Approximate values from a learned model for known or invented materials

[ML-r2SCAN+rVV10] C₇H₁₄N₄O₅S (space group P1, No. 1): shear modulus = 7.7 GPa
[ML-r2SCAN+U] Ba₂ZnO₃ (space group Pnma, No. 62): predicted band gap = 3.21 eV
[ML-r2SCAN+rVV10 with HSE06 band edges] K (110)–YAlO₃ (100) interface: electron barrier = 2.21 eV
[ML-r2SCAN+rVV10] K₂Mg₃SiAs₄ (space group C222, No. 21): predicted band gap = 1.34 eV